Estimates, from a fitted model

# ML-estimated melting point [kelvins]; ML-estimated Young's modulus [GPa]
Na4FeH7: 801 53
RbSeF5: 473 18.4
tetragonal CdGeTe2 (I-42d, no. 122): 875 42.3
Ni2PdTa4Se12: 1405 60
Y0.94Er0.06Fe3: 1581 133
EuBr2 (europous bromide): 1044 32.5
CaPt11: 1966 194
TlRu: 1378 136
Au2FLaO4: 1505 107
IF (P21/c): 344 18.6
Li3TbBr6: 834 28.1
RbAl2F7: 1049 104
GdNiN2: 1785 212
LaSn2 (P-3m1): 1472 76
SnClN: 1011 70
F3PbRb: 893 36.4
TlTcO4 (thallium(I) pertechnetate): 712 22.2
BrCl3 (bromine trichloride): 201 11.4
Li3O: 1125 71
tetragonal Y3Ta2Se2N5 (I4/mmm, no. 139): 2095 191
Eu2S3: 1834 85
Al3Rh: 1599 190
AuRuAl2: 1673 194
Tb26In9Rh8: 1270 77
orthorhombic VCl3Se (Pnma, no. 62): 496 19.3
monoclinic Zn3Bi2Se2 (C2/m, no. 12): 965 48.7
Eu2Bi3: 1160 48.7
Ba3Au4Sn4: 1263 58
EuMgSnSe4: 1219 45.8
Te6H15C19S4N: 569 14.4
CsGa2: 833 38.4
Cs3PrI6: 950 12.9